ML-HSE06 with spin–orbit coupling predicts that Mg0.125Zn0.875O/In0.1875Al0.6875Ga0.125N on AlN(10−10) (remark: this method failed a lab check) has a ΔE$_{v}$ (Mg$_{0.125}$Zn$_{0.875}$O relative to In$_{0.1875}$Al$_{0.6875}$Ga$_{0.125}$N) of 0.3 eV.